To the reader: each result here is what a machine-learned model estimates the named functional would give, not a calculation or measurement. Some random noise has been added.

Estimated association energy (energy released on pairing, with all species neutral) for a single Ca atom replacing Ge in the first coordination shell of In substituting for Ge in quartz-type GeO2 (ML-estimated HSE06): about 1.9 eV.
Property: binding energy (cost of moving the two defects far apart, all species neutral); system: Li occupying one Ge site and Cr on a host lattice site in adjacent positions in the Ge lattice; ML-estimated HSE06 value: 1.30 eV.
In this work, the pair stabilization energy (energy saved by combining two neutral defects into a neutral complex) for silicon containing N occupying one Si site and Ni at an interstitial site as nearest neighbours at the ML-estimated HSE06 level is 1.0 eV.
When the Ta(110)/tetragonal zirconia-type HfO2(001) stack with 0.90 ML of Mg between the layers (remark: this method failed a lab check: a work of adhesion's change between two substrates) is treated with ML-estimated r2SCAN+rVV10, the relaxed film-substrate work of separation is about 1.6 J/m2.
The value we adopt for the ML-estimated HSE06 total binding energy (fully separated minus clustered, neutral charge states throughout) of a vacant site bordered by one Sn and two Ga in substitutional positions in germanium is 1.8 eV.
